A fitted model's guesses for possibly hypothetical materials:

Compound & Space group & Theory & Modulus of elasticity in shear [GPa] \\
\hline
AgSn2SbPdRh7 & P-1 & ML-DFT-r2SCAN & 61 \\